Ni4Mn2Sr6O19 (R-3m) | ML-r²SCAN+U | magnon bandwidth: 115 meV